Surrogate-model predictions

ML-estimated HSE06 run on β-Ga2O3 (space group C2/m), Sn_Ga substitution next to Sr on the Ga site finished: binding energy (positive if they attract) (Fermi level at mid-gap) = 0.37 eV
ML-predicted HSE06 run on monoclinic ZrO2 (space group P21/c), carbon replacing an oxygen atom paired with an extra, interstitial oxygen atom finished: binding energy associated with C_O(+2) + O_i(-2) → C_O–O_i(0) = 2.96 eV
surrogate HSE06 run on silicon, nearest-neighbor pair of interstitial sodium and a chromium atom at an interstitial site finished: energy gain upon Cr_i(0) + Na_i(+1) → Cr_i–Na_i(+1) = 0.3 eV
ML-estimated HSE06 run on α-Al2O3 (space group R-3c), Ge substituting for Al beside Fe in place of one Al atom finished: binding energy associated with Fe_Al(+1) + Ge_Al(+1) → Fe_Al–Ge_Al(+2) = -0.41 eV
estimated HSE06 run on CaF2 (space group Fm-3m), Cl on F's site next to interstitial Be finished: neutral complex dissociation energy = 0.33 eV
ML-estimated hybrid DFT (HSE06) run on ZnO, interstitial vanadium atom next to Be incorporated on the Zn sublattice finished: binding energy (positive if they attract) (Be_Zn(0) + vanadium_i(+1) → Be_Zn–vanadium_i(+1)) = 0.56 eV
ML-estimated HSE06 run on sinoite (Si2N2O), As on Si's site next to B on Si's site finished: complex binding energy, As_Si(+1) + B_Si(0) → As_Si–B_Si(+1) = 0.31 eV
ML-estimated HSE06 run on MgO (space group Fm-3m), B on Mg's site next to Ca on Mg's site finished: equilibrium binding energy at the conduction band's bottom = 0.46 eV
surrogate HSE06 run on Hf0.5Zr0.5O2 in hafnia's polar orthorhombic form, with Hf and Zr in alternate (001) planes, P on Zr's site next to W on Hf's site finished: binding energy (positive if they attract) (P_Zr(-3) + W_Hf(-3) → P_Zr–W_Hf(-6)) = -0.36 eV
estimated HSE06 run on zinc-blende BAs, first-neighbour pair formed by the Mg_B substitutional defect and I at a site normally held by As finished: binding energy (positive if they attract) (I_As(+2) + Mg_B(-1) → I_As–Mg_B(+1)) = 1.37 eV
ML-HSE06 run on monoclinic HfO2, Na_Hf-Na_i pair finished: neutral-state association energy = 5.44 eV
ML-predicted HSE06 run on beta-Si3N4, P on Si's site next to Ta on Si's site finished: pair binding energy at total charge -1 = 1.39 eV
ML-HSE06 run on 4H-SiC (space group P63mc), one Be atom in place of a host Si atom directly beside the Li_i defect finished: binding energy (positive if they attract) (between neutral defects) = 4.25 eV
ML-HSE06 run on bulk 2H-WS2, complex of substitutional Ti on the W sublattice and a Ni atom at an interstitial site finished: energy gain upon Ti_W(-1) + Ni_i(+1) → Ti_W–Ni_i(0) = 0.92 eV
ML-estimated HSE06 run on quartz (SiO2) (space group P3221), Y_Si-C_i pair finished: binding energy (positive if they attract) (Y_Si(0) + C_i(+2) → Y_Si–C_i(+2)) = 1.86 eV
ML-estimated HSE06 run on anatase TiO2, nearest-neighbour pair of one Cr atom in an interstitial position and the Cr interstitial finished: defect-pair binding energy for Cr_i(+2) + Cr_i(+2) → Cr_i–Cr_i(+4) = 0.2 eV
ML-estimated HSE06 run on bixbyite In2O3, Mg_In substitutional defect in the first coordination shell of the O-on-In substitution finished: binding energy of the neutral pair = 2.18 eV
ML-HSE06 run on zinc-blende ZnSe, complex of the F interstitial and the As-on-Se substitution at nearest-neighbour separation finished: binding energy for all-neutral constituents = 1.01 eV
ML-estimated HSE06 run on hexagonal GaN, substitutional B on the Ga sublattice paired with substitutional Ta on the Ga sublattice finished: equilibrium binding energy at the valence band's top = 0.19 eV
surrogate HSE06 run on rutile GeO2, Ba on Ge's site next to Ga on Ge's site finished: neutral-state association energy = 1.27 eV
estimated HSE06 run on hexagonal La2O3 (space group P-3m1), Hf on the La sublattice paired with Zn on the La sublattice at nearest-neighbour distance finished: binding energy of the -2 complex = 0.7 eV
estimated HSE06 run on bixbyite Y2O3, complex of a Sn_Y substitution and Zr on the Y site finished: association energy for Sn_Y(-1) + Zr_Y(0) → Sn_Y–Zr_Y(-1) = 0.49 eV
estimated HSE06 run on zinc-blende GaAs, Y_Ga-Ga_i complex finished: complex binding energy for total charge +3 = 0.4 eV
ML-estimated HSE06 run on bulk 2H-WSe2, chromium interstitial next to a copper atom at an interstitial site finished: complex binding energy for total charge +1 = 0.54 eV